Values estimated by a neural network for known or invented materials (not simulated directly):

ScMnNbO5 (scandium manganese niobium oxide) (P-1, No. 2), at a temperature of 300 K
functional: ML-r2SCAN+U
κ_lat without phonon-isotope scattering: 3 W/(m·K)

GdCrGe2O7 (Cmme), at 300 K
functional: ML-r2SCAN+U
κ_lat without phonon-isotope scattering: 8 W/(m·K)

Ho2Ge2O7 (C2/m, No. 12), at a temperature of 300 K
functional: ML-r²SCAN
κ_lat without phonon-isotope scattering: 6 W/(m·K)

PCrO3 (P-1, No. 2), at a temperature of 300 K
functional: ML-r2SCAN+U
κ_lat without phonon-isotope scattering: 7 W/(m·K)

HgAu2O4 (mercury gold oxide) (I41/a, No. 88), at a temperature of 300 K
functional: ML-r²SCAN
κ_lat without phonon-isotope scattering: 6 W/(m·K)

K3Ni2O4 (potassium nickel oxide) (P21/m, No. 11), at a temperature of 300 K
functional: ML-r2SCAN+U
κ_lat without phonon-isotope scattering: 2.1 W/(m·K)

C7H8N2S (P21/c, No. 14), at a temperature of 300 K
functional: ML-r2SCAN+rVV10
κ_lat without phonon-isotope scattering: 1.5 W/(m·K)

K3BaPr4CuSeS8 (Pmm2, No. 25)
functional: ML-r²SCAN
direction-averaged phonon thermal conductivity of the isotopically pure crystal at 300 K from the Boltzmann transport equation with r2SCAN: 1.9 W/(m·K)

Cs3Bi2P3S12 (P21/c, No. 14), temperature: 300
functional: ML-r2SCAN+rVV10
direction-averaged phonon thermal conductivity of the isotopically pure crystal at 300 K from the Boltzmann transport equation with r2SCAN: 0.3 W/(m·K)

Ba2MgAs2 (barium magnesium arsenide) (Cmc21, No. 36)
functional: ML-r2SCAN+rVV10
direction-averaged phonon thermal conductivity of the isotopically pure crystal at 300 K from the Boltzmann transport equation with r2SCAN: 2.2 W/(m·K)

Al2VO4 (aluminum vanadium oxide) (P21/m, No. 11), at a temperature of 300 K
functional: ML-r²SCAN
κ_lat without phonon-isotope scattering: 29 W/(m·K)

Sr6Mg6As3P3N2 (P21/c, No. 14), at a temperature of 300 K
functional: ML-r²SCAN
κ_lat without phonon-isotope scattering: 2.6 W/(m·K)

CuZn2AlS4 (copper zinc aluminum sulfide) (Pc, No. 7), at a temperature of 300 K
functional: ML-r²SCAN
κ_lat without phonon-isotope scattering: 10 W/(m·K)

NiPtS2 (nickel platinum sulfide) (I4122, No. 98), temperature: 300
functional: ML-r²SCAN
direction-averaged phonon thermal conductivity of the isotopically pure crystal at 300 K from the Boltzmann transport equation with r2SCAN: 31 W/(m·K)

HoIn(BO3)2 (R-3), at 300 K
functional: ML-r²SCAN
κ_lat without phonon-isotope scattering: 9 W/(m·K)

SrMg3O4 (strontium magnesium oxide) (Cmmm, No. 65), at a temperature of 300 K
functional: ML-r²SCAN
κ_lat without phonon-isotope scattering: 5 W/(m·K)

RbPbBiO3 (P21/m)
functional: ML-r²SCAN
direction-averaged phonon thermal conductivity of the isotopically pure crystal at 300 K from the Boltzmann transport equation with r2SCAN: 1.5 W/(m·K)

Rb6NaLaBi2S8 (R-3m)
functional: ML-r2SCAN+rVV10
direction-averaged phonon thermal conductivity of the isotopically pure crystal at 300 K from the Boltzmann transport equation with r2SCAN: 1.1 W/(m·K)

Cs2Co2GeO6 (I-42m, No. 121), temperature: 300
functional: ML-r²SCAN
direction-averaged phonon thermal conductivity of the isotopically pure crystal at 300 K from the Boltzmann transport equation with r2SCAN: 1.7 W/(m·K)

Li3In5Ga15AgSe32 (P2, No. 3)
functional: ML-r²SCAN
direction-averaged phonon thermal conductivity of the isotopically pure crystal at 300 K from the Boltzmann transport equation with r2SCAN: 2.3 W/(m·K)

K2NaAlAs2 (potassium sodium aluminum arsenide) (Ibam, No. 72), at a temperature of 300 K
functional: ML-r²SCAN
κ_lat without phonon-isotope scattering: 2.3 W/(m·K)

Zn2GeTe4 (I-4, No. 82), temperature: 300
functional: ML-r²SCAN
direction-averaged phonon thermal conductivity of the isotopically pure crystal at 300 K from the Boltzmann transport equation with r2SCAN: 5 W/(m·K)

ZnLu2S4 (zinc lutetium sulfide) (R3m, No. 160)
functional: ML-r2SCAN+rVV10
direction-averaged phonon thermal conductivity of the isotopically pure crystal at 300 K from the Boltzmann transport equation with r2SCAN: 6 W/(m·K)

Sc(TeO3)(OH) (P21/m, No. 11), at a temperature of 300 K
functional: ML-r²SCAN
κ_lat without phonon-isotope scattering: 3 W/(m·K)